Estimated by a model fitted to DFT

We ran ML-predicted HSE06 on Br on O's site next to a vacancy of Ga in β-Ga2O3 in C2/m and found that its binding energy associated with Br_O(+1) + v_Ga(0) → Br_O–v_Ga(+1) is 2.63 eV.
We ran ML-predicted HSE06 on iron on the aluminum site paired with substitutional silicon on the aluminum sublattice in wurtzite AlN (remark: shallow levels aren't counted) and found that its +1/0 level, VBM-referenced is 2.74 eV.
We ran ML-predicted r2SCAN on migration of interstitial sulfur in GaN in P63mc (wurtzite, charge +2) and found that its hopping barrier for long-range diffusion is 1.27 eV.
When substitutional Fe on the Zr site as a nearest neighbour of K occupying one Zr site in m-ZrO2 is calculated with ML-predicted HSE06, the binding energy (positive if they attract) (Fe_Zr(-1) + K_Zr(-1) → Fe_Zr–K_Zr(-2)) is 0.84 eV.
We ran ML-estimated HSE06 on a B_Hf substitution paired with B substituting for Hf in HfO2 in Pca21 and found that its Fermi-level-dependent binding energy at mid-gap is 0.55 eV.
We ran ML-HSE06 on a K atom at an interstitial site beside a vacant C site in 4H-SiC and found that its E_B (neutral) is 2.49 eV.
We ran estimated HSE06 on the nearest-neighbour pair of Ti on the Al sublattice and a single Co interstitial in corundum (Al2O3) (remark: shallow levels aren't counted) and found that its position of the +3/+2 level above the VBM is 2.63 eV.
When a complex of a Nb atom occupying a Ge site and a Sb atom occupying a Ge site in tetragonal GeO2 is calculated with surrogate HSE06 (remark: shallow levels aren't counted), the E_C − ε(+1/0) is 0.01 eV.